Machine-learning estimates for known or invented materials (not simulated directly)

formula & symmetry & theory & universal anisotropy index A^U \\
\hline
Cs2Sb2MnS5 & Pnma & ML-r2SCAN+rVV10 & 0.53 \\
ScSi2AgPd6Pt6 & R-3m & ML-r²SCAN & 0.77 \\
CaPt5P & P4/mmm & ML-r²SCAN & 0.89 \\
Ca2Pd2Ga3 & C2/m & ML-r²SCAN & 1.12 \\